Predictions of a model fitted to DFT (not first-principles results):

We ran ML-HSE06 hybrid DFT on a Si atom occupying a Ga lattice site in AgGaTeSe (Cc) (remark: further charges may be stable) and found that its (1+/0) CTL above the VBM is 1.32 eV.

When Na2MnF5 (P21/c) is calculated with ML-r²SCAN+U and HSE06, the static k value is 6.15.